Output of a DFT surrogate for known or invented materials

We ran ML-hybrid DFT (HSE06) on Ba3 O14 P4 Rb2 (P21, No. 4) and found that its estimated E_gap is 6.71 eV.
When Ga1 Mo3 Te8 V1 (R3m, No. 160) is calculated with ML-DFT (r2SCAN), the rigidity modulus is 28.2 GPa.
We ran ML-r2SCAN+rVV10 on RbBaHgBi (F-43m) and found that its rigidity modulus is 14.3 GPa.
When Hf2ZrO6 (C2/m) is calculated with ML-DFT (r2SCAN), the low-frequency dielectric constant is 17.4.
We ran ML-DFT (r2SCAN) on a (001)-oriented Ho1 Si1 W1 surface (P4/nmm, No. 129) and found that its work function Φ is 2.62 eV.
We ran ML-DFT (r2SCAN) on a (110)-oriented Na1 Ni1 O6 Sn1 Ta1 surface (F-43m, No. 216) and found that its ionisation energy is 6.25 eV.
We ran ML-r2SCAN+U on CaTm2N6 (C2/m) (at 300 K) and found that its lattice thermal conductivity without isotope scattering is 6.7 W/mK.
We ran an ML model of a dielectric-dependent hybrid+SOC on the junction between SrHfO3 and Ca0.5Sr0.5HfO3 grown on LaAlO3(001) (remark: this method failed a lab check) and found that its Ev(SrHfO3) - Ev(Sr0.5Ca0.5HfO3) is 0.02 eV.
We ran an ML model of the study of adsorption in HSE06 (starting from r2SCAN's structures) on a (001)-oriented Pb1 Ti2 V2 surface (I4/mmm, No. 139) and found that its E_ads(H) from HSE06 is -1.05 eV.
We ran ML-DFT (r2SCAN) on amorphous Si63Sc37 oxynitride with 11% N (remark: a learned potential made the glass) and found that its estimated electronic gap counting tail states is 3.59 eV.
When amorphous silver-lanthanum-sulfur (60 at.% Ag, 20 at.% La and 20 at.% S) is calculated with ML-r2SCAN+rVV10 (remark: a learned potential made the glass), the formation energy per atom is -0.59 eV atom⁻¹.
When the (Rh_Ge + Ge_Rh) defect complex in Ge1 Rh1 Y1 (P-62m, No. 189) (charge: 0) is calculated with ML-DFT (r2SCAN), the ΔE for site exchange of a nearby atom pair is 1.77 eV.